Estimates, from a fitted model

# ML-estimated Debye θ [kelvins]
NiVTaHfTi 278
Ir3Sn4Ce3 223
Nd2Si3Mo 367
CaFe4As12 403
Cu3InN 284
SrNi2Al9 436
BaLi1.37Cd11.63 204
LuSn6Ta6 307
TiNbTaC3 719
NdSiPt2 250
OAs 219
WZnNi2O6 (I4/m, tetragonal) 439
Pd2CeB2 286
RhTaSe4 199
Os2Ti 357
B6Rh3Au 454
WPd3Ga2Ta8La 258
F2 (P63/mmc, hexagonal) 156
RhSi0.99Ge0.01 468
FeO7SbSr3 447
Dy4LuTl 171
CoCaP (Pnma, orthorhombic) 426
Zn2TeSe 249
CaGaNi2 296
Ge2La3 216
GdLi7Br4O3 329
Mg4In6Ti7 328
BaSbNi 204
Co12Si4C13 596
Sn3SO6 321
CeK2S3 246
Ba9Sr2Ge16Rh16 237